# Approximate values from a learned model

Si–Hf–Zr–O–N glass (19.6 at.% Si, 9.6 at.% Hf, 9.2 at.% Zr, 30.8 at.% O and 30.8 at.% N); ML-r2SCAN+rVV10 (remark: a learned potential made the glass); density 5.39 g/cm³
CdPt₂O₃ (P3̄1m); ML-r2SCAN+rVV10; bulk modulus 178 GPa
AgAl₂F₇ (P1̄); ML-r²SCAN; formation energy -3.30 eV per atom
amorphous Ti73Mg19P8 oxynitride with 29% N; ML-r2SCAN+rVV10 (remark: a learned potential made the glass); Young's modulus 141 GPa
lead metaborate (Ama2), (311) face; ML-r²SCAN; surface energy 0.67 J/m²
BiSeS glass (atomic ratio Bi:Se:S = 46:17:37); ML-r2SCAN+rVV10 (remark: a learned potential made the glass); density 6.27 g/cm³
NbNi₉Si₂ (P4/mmm); ML-r²SCAN; bulk modulus 235 GPa
Zr–Hf–Al–O–N glass (14.2 at.% Zr, 13.8 at.% Hf, 8.4 at.% Al, 53.4 at.% O and 10.2 at.% N); ML-r2SCAN with HSE06's shift (remark: a learned potential made the glass; this method failed a lab check); estimated Tauc gap 3.99 eV